Estimates for ideal, clean interfaces

ML-predicted r²SCAN+rVV10 predicts that the hexagonal Ti (101̄1)/hexagonal Ti₃AlC₂ (0001) interface has a W_sep of 4.06 J/m2. ML-predicted r²SCAN+rVV10 gives P-3m1 Ti2O(0001) on Fm-3m Yb(110) a W_sep of 2.38 J/m2.